Compound  Space group  System  Theory  Remark  Result
Pmc21 ScAlN2(110) [wurtzite (10-10)] on Pnnm FeP2(101)  -  -  ML-r2SCAN+rVV10 with HSE06 band edges  -  ΔEv (film relative to the substrate) -1.61 eV
ZrV3Ga2Fe9As14  P1  -  ML-r2SCAN meta-GGA  -  G 53 GPa
TiSn on amorphous HfO2  -  -  ML-r2SCAN meta-GGA  a learned potential made the glass  work of separation W_sep without relaxation 1.57 J/m²
6H SiC(0001)B with an orthorhombic FeP2(101) overlayer  -  -  ML-r2SCAN+rVV10  this method failed a lab check  work of interfacial separation 3.91 J/m²
cubic ZnS(110) with a tetragonal SrMoO4(001) overlayer  -  -  ML-r2SCAN+rVV10  this method failed a lab check  work of interfacial separation 0.54 J/m²
tetragonal NpCu4Al8  I4/mmm  -  ML-r2SCAN meta-GGA  -  plasma frequency 3.39 eV
rhombohedral CaIn2O(BO3)2  R-3c  Ca vacancy hopping, ion charge: 2, path: the easiest  ML-HSE06 on a learned potential's paths  -  migration barrier 3.31 eV
tetragonal Sr2Ta5Fe4Co2Sb5S2  I-4m2  -  ML-r2SCAN meta-GGA  -  estimated band gap 0.04 eV
cubic Mg3Si13GeB36  Pn-3  native B interstitial (B_{i})  ML-HSE06 hybrid DFT  further charges may be stable  (+1/0) donor level above the valence band 1.38 eV
tetragonal K2ZnSnSe4  I-4  (100) facet  ML-r2SCAN meta-GGA  -  ionization potential 5.93 eV
orthorhombic Ba5Ca2Sb3N2  Cmmm  -  ML-HSE06 hybrid DFT  -  estimated band gap 0.00 eV
monoclinic Ca8Zn7MgO16  Cm  (111) facet  ML-r2SCAN meta-GGA  -  surface energy γ 1.12 J/m²
orthorhombic K2ThCl8  Ibam  -  ML-r2SCAN+rVV10  -  effective hole mass 4.2 m_0
amorphous Hf85Lu15 oxide  -  -  ML-r2SCAN with HSE06's shift  a learned potential made the glass; this method failed a lab check  estimated optical band gap (Tauc) 5.48 eV
tetragonal SmBi2O4Br  P4/mmm  Se atom occupying a Br lattice site (Se_{Br})  an ML model of the study of a defect (r2SCAN, against HSE06's band edges, with one trapped carrier's self-interaction removed)  further charges may be stable  defect formation energy E_f (EF at midgap, most favorable chemical potentials) 0.47 eV
Pt(001)/Ca-terminated CaTiO3(010)  -  -  ML-r2SCAN+rVV10 with HSE06 band edges  -  electron Schottky barrier 1.53 eV
Pm-3m NbIr3(100) on R-3m RbNdS2(10-14)  -  -  ML-r2SCAN+rVV10 with HSE06 band edges  this method failed a lab check; 4f levels left out  electron Schottky barrier 0.53 eV
amorphous AsTeSe (atomic ratio As:Te:Se = 18:15:67)  -  -  an ML model of a learned potential  -  volumetric mass density 4.48 g/cm^3
amorphous Ta13.6Y11.9Hf4Si3.6O66.9  -  -  ML-r2SCAN+rVV10  a learned potential made the glass  Young's modulus 104 GPa
amorphous Ta14.9Si12Y4.7O68.4  -  -  ML-r2SCAN meta-GGA  a learned potential made the glass  formation energy -3.06 eV/atom
tetragonal CuAl2(110) with a trigonal AgScSe2(10-12) overlayer  -  -  ML-r2SCAN+rVV10  this method failed a lab check  work of interfacial separation 1.28 J/m²
F-43m GaP(100) on C2/m Gd3BiO3(100)  -  -  ML-r2SCAN+rVV10 with HSE06 band edges  4f levels left out  ΔEv (film relative to the substrate) -1.57 eV
orthorhombic terbium diantimonide  Cmce  (001) facet  ML-r2SCAN meta-GGA  -  work function 4.81 eV
triclinic Mg8Ga4TiO16  P-1  (101) facet, from the bulk band edges  ML-HSE06 hybrid DFT  -  ionization potential 6.88 eV